Estimated by a model fitted to DFT

{"compound": "orthorhombic palladium monogermanide (101) deposited on rutile ruthenium dioxide (110)", "method": "estimated r²SCAN+rVV10", "work per unit area to separate the interface into two free surfaces [J/m²]": 2.01}
{"compound": "cubic ScPt3(100) deposited on cubic ZrRu(111)", "method": "estimated r²SCAN+rVV10", "work per unit area to separate the interface into two free surfaces [J/m²]": 4.27}
{"compound": "C2/m SrBi2O4(100) on Fm-3m LiBr(110)", "method": "estimated r²SCAN+rVV10", "work per unit area to separate the interface into two free surfaces [J/m²]": 0.31}
{"compound": "Pna21 LiB3O5(100) on P2/c ScNbO4(110)", "method": "estimated r²SCAN+rVV10", "work per unit area to separate the interface into two free surfaces [J/m²]": 1.29}